Machine-learning estimates, not calculations

We ran surrogate HSE06 on O on Te's site next to interstitial vanadium (V, which isn't a vacancy) in zinc-blende CdTe (space group F-43m) (remark: shallow levels aren't counted) and found that its (0/+1) donor level above the valence band is 1.4 eV.
We ran surrogate HSE06 on the nearest-neighbour pair of the Ag_Mo substitutional defect and an interstitial Mn atom in bulk 2H-MoS2 (remark: shallow levels aren't counted) and found that its location of ε(0/-1) above the valence band edge is 0.64 eV.
When Sn in place of one W atom beside Fe substituting for W in bulk 2H-WS2 is calculated with ML-predicted HSE06 (remark: shallow levels aren't counted), the 0/-1 level, VBM-referenced is 0.22 eV.
We ran ML-HSE on a complex of a silicon-on-oxygen substitution and vanadium at an interstitial site in alpha-Al₂O₃ (remark: shallow levels aren't counted) and found that its transition level above valence band (+3/+2) is 2.46 eV.
We ran ML-predicted HSE06 on the nearest-neighbour pair of an empty Si lattice site and Mn at a site normally held by Si in 4H-SiC (remark: shallow levels aren't counted) and found that its transition level for +1/0 relative to the VBM is 0.45 eV.
When Ti on Hf's site next to interstitial Fe in polar orthorhombic HfO2 is calculated with ML-HSE06 (remark: shallow levels aren't counted), the thermodynamic charge transition level (-1/-2) from the valence band is 5.07 eV.
We ran ML-predicted HSE06 on Ge on Y's site next to Zn on Y's site in bixbyite Y2O3 (remark: shallow levels aren't counted) and found that its thermodynamic charge transition level (-3/-4) from the valence band is 5.53 eV.
When the nearest-neighbour configuration of the Ta_Al substitutional defect and the Ge_Al substitutional defect in wurtzite AlN is calculated with surrogate HSE06 (remark: shallow levels aren't counted), the ε(+2/+1) referenced to the valence band edge is 3.54 eV.
We ran ML-predicted HSE06 on a complex of Hf substituting for Ge and substitutional S on the O site at nearest-neighbour separation in rutile GeO2 (remark: shallow levels aren't counted) and found that its energy of the +4/+2 transition above the valence band top is 0.63 eV.
When a nearest-neighbor pair of a Na_i interstitial and a chlorine interstitial in antiferrodistortive SrTiO3 is calculated with surrogate HSE06 (remark: shallow levels aren't counted), the ε(+1/0) − E_V is 2.54 eV.
We ran surrogate HSE06 on an O atom occupying a Si site next to Se on the Si site in diamond cubic Si (space group Fd-3m) (remark: shallow levels aren't counted) and found that its (+2/+1) level measured from the valence band maximum is 0.4 eV.
We ran surrogate HSE06 on a complex of As in place of one Si atom and B at a Si site in low quartz (SiO2) (remark: shallow levels aren't counted) and found that its position of the +1/0 level above the VBM is 0.73 eV.
We ran estimated HSE06 on the As_N-Sr_Ga pair in wurtzite GaN (remark: shallow levels aren't counted) and found that its ε(+1/0) referenced to the valence band edge is 0.8 eV.
We ran ML-predicted HSE06 on the nearest-neighbour pair of one C atom in place of a host O atom and the O monovacancy in wurtzite ZnO (remark: shallow levels aren't counted) and found that its +1/0 thermodynamic level (from VBM) is 1.98 eV.
When the Li-on-Si substitution directly beside Ta substituting for Si in β-Si3N4 is calculated with estimated HSE06 (remark: shallow levels aren't counted), the ε(-2/-3) − E_V is 5.49 eV.
We ran estimated HSE06 on substitutional Na on the Si site as a nearest neighbour of Ga at a site normally held by N in Si2N2O (space group Cmc21) (remark: shallow levels aren't counted) and found that its -2/-3 level relative to the VBM is 4.84 eV.
We ran ML-predicted HSE06 on Ga on O's site next to Hf on Zr's site in monoclinic ZrO2 (remark: shallow levels aren't counted) and found that its energy of the +5/+3 transition above the valence band top is 2.13 eV.
We ran surrogate HSE06 on Cd at a site normally held by In adjacent to Ge occupying one In site in bixbyite In2O3 (remark: shallow levels aren't counted) and found that its +1/0 ionization level above the VBM is 0.51 eV.
We ran estimated HSE06 on Si on Sn's site next to interstitial Mn in cassiterite (SnO2) (remark: shallow levels aren't counted) and found that its thermodynamic +2/+1 level above the valence band is 2.12 eV.
We ran ML-estimated HSE06 on a complex of copper in place of one zirconium atom and a molybdenum atom occupying a silicon site in zircon, ZrSiO4 (remark: shallow levels aren't counted) and found that its energy of the +2/+1 transition above the valence band top is 0.19 eV.
When the Ga-on-Ge substitution paired with Au on the Ge sublattice at nearest-neighbour distance in diamond-cubic Ge (space group Fd-3m) is calculated with estimated HSE06 (remark: shallow levels aren't counted), the +1/0 thermodynamic level (from VBM) is 0 eV.
We ran surrogate HSE06 on P on the In sublattice immediately neighbouring the Nb-on-In substitution in zinc-blende InP (remark: shallow levels aren't counted) and found that its +4/+3 thermodynamic level (from VBM) is 0.08 eV.
We ran ML-predicted HSE06 on Sc occupying one Hf site with In occupying one Hf site as its nearest neighbour in hafnon, HfSiO4 (remark: shallow levels aren't counted) and found that its location of ε(-1/-2) above the valence band edge is 0.93 eV.
When the In_Si-N_Ge pair in zinc-blende SiGe (an ordered alloy) is calculated with ML-predicted HSE06 (remark: shallow levels aren't counted), the position of the 0/-1 level above the VBM is 0.86 eV.
When the first-neighbour pair formed by a single Ga vacancy and a single Sn atom replacing Ga in CuAu-type InGaAs2 (an ordered alloy) is calculated with ML-HSE06 (remark: shallow levels aren't counted), the ε(-1/-2) − E_V is 0.32 eV.
We ran surrogate HSE06 on Si at an Al site next to a Zn_La substitution in rhombohedral LaAlO3 (remark: shallow levels aren't counted) and found that its +2/+1 thermodynamic level (from VBM) is 0.27 eV.
We ran surrogate DFT-HSE06 on a Na dopant on a Ga site complexed with vanadium at an interstitial site in GaSb (remark: shallow levels aren't counted) and found that its charge-state transition level (0/1-) referenced to the VBM is 0.04 eV.
We ran ML-estimated HSE06 on the Fe_La substitutional defect and one Nb atom in place of a host La atom on neighbouring sites in hexagonal La2O3 (remark: shallow levels aren't counted) and found that its +2/+1 thermodynamic level (from VBM) is 2.48 eV.
When Re on Sc's site next to Ta on Sc's site in cubic Sc2O3 (space group Ia-3) is calculated with surrogate HSE06 (remark: shallow levels aren't counted), the E(-2/-3) − E_VBM is 5.7 eV.
We ran estimated HSE06 on one N atom in place of a host O atom immediately neighbouring one Cl atom in an interstitial position in Cu2O (space group Pn-3m) (remark: shallow levels aren't counted) and found that its thermodynamic +1/0 level above the valence band is 0.12 eV.
We ran ML-predicted HSE06 on the nearest-neighbour pair of Li occupying one Ga site and Br occupying one O site in β-Ga2O3 (remark: shallow levels aren't counted) and found that its ε(0/-1) referenced to the valence band edge is 1.43 eV.
We ran estimated HSE06 on a complex of substitutional aluminum on the magnesium sublattice and iron at a magnesium site in MgO (space group Fm-3m) (remark: shallow levels aren't counted) and found that its position of the 0/-1 level above the VBM is 6.38 eV.